Surrogate-model predictions

Within ML-HSE06, a complex of S on the N sublattice and Cl occupying one N site at nearest-neighbour separation in bulk hexagonal BN is found to have an energy lowering upon pairing, Cl_N(0) + S_N(+1) → Cl_N–S_N(+1) of 0.43 eV.

Within ML-predicted HSE06, Fe on Zr's site next to interstitial Li in Hf0.5Zr0.5O2 in hafnia's polar orthorhombic form, with Hf and Zr in alternate (001) planes is found to have a binding energy (positive if they attract) (Fe_Zr(0) + Li_i(+1) → Fe_Zr–Li_i(+1)) of 0.37 eV.

Within ML-predicted HSE06, the Re_Hf-Sn_Hf complex in monoclinic HfO2 is found to have a fixed-charge binding energy for Re_Hf(0) + Sn_Hf(-2) → Re_Hf–Sn_Hf(-2) of 0.13 eV.

Within ML-estimated HSE06, a single F atom replacing P in the first coordination shell of substitutional Ba on the Ga site in zinc-blende GaP is found to have a binding energy, neutral complex from neutral partners of 2.72 eV.

The nearest-neighbour pair of Li on the In sublattice and Co at an interstitial site in bixbyite In2O3 was studied in ML-estimated HSE06, where its complex binding energy, Li_In(-1) + Co_i(+2) → Li_In–Co_i(+1) equals 3.21 eV.

Within surrogate HSE06, germanium substituting for carbon next to hafnium in place of one carbon atom in diamond (C) is found to have a binding energy (positive if they attract) (Ge_C(0) + Hf_C(+1) → Ge_C–Hf_C(+1)) of -0.37 eV.

A nearest-neighbor pair of zinc substituting for silicon and phosphorus on the silicon site in sinoite (Si2N2O) was studied in surrogate HSE06, where its Fermi-level-dependent binding energy at mid-gap equals 1.84 eV.

Within ML-estimated HSE06, the nearest-neighbour configuration of Cd at a site normally held by Ga and an interstitial C atom in wurtzite GaN (space group P63mc) is found to have a binding energy (positive if they attract) (Cd_Ga(-1) + C_i(0) → Cd_Ga–C_i(-1)) of 0.44 eV.

Within surrogate DFT-HSE06, silicon-site vanadium complexed with silicon-site vanadium in 4H-silicon carbide (space group P6₃mc, no. 186) is found to have an E_bind (positive if bound) for (vanadium_Si–vanadium_Si)′′ from vanadium_Si′ + vanadium_Si′ of -0.22 eV.

Sr on Al's site next to Ta on Al's site in wurtzite AlN was studied in ML-estimated HSE06, where its binding energy with pair and constituents neutral equals 3.94 eV.

The Ca_Ga-Cu_Ga pair in beta-Ga2O3 was studied in estimated HSE06, where its fixed-charge binding energy for Ca_Ga(0) + Cu_Ga(+1) → Ca_Ga–Cu_Ga(+1) equals 0.66 eV.

A complex of an extra Cr atom between lattice sites and Fe at an interstitial site at nearest-neighbour separation in diamond cubic Si (space group Fd-3m) was studied in ML-estimated HSE06, where its binding energy associated with Cr_i(0) + Fe_i(0) → Cr_i–Fe_i(0) equals 0.56 eV.